Estimates for ideal, clean interfaces

cubic GaP(100)/monoclinic La₂Si₂O₇(011) by ML-r2SCAN+rVV10 => work of separation 1.36 J/m2
P6/mmm YCu5(10-10) on C2/c Ta6S(100) by ML-r2SCAN+rVV10 => work of separation 2.96 J/m2
cubic PdCu₃(100)/orthorhombic Co₂Si(100) by ML-r2SCAN+rVV10 => work of separation 3.71 J/m2
tetragonal Mo₂B(001)/orthorhombic La₃TaO₇(100) by ML-r2SCAN+rVV10 (remark: this method failed a lab check: work of separation) => work of separation 1.1 J/m2